Approximate values from a learned model for real and hypothetical materials (not calculations):

At the ML-r²SCAN level, Zn and Ru on each other's sites in Nb2Ru3Zn (Cmmm) (charge: 0) shows an E_f (close antisite pair) of 0.66 eV.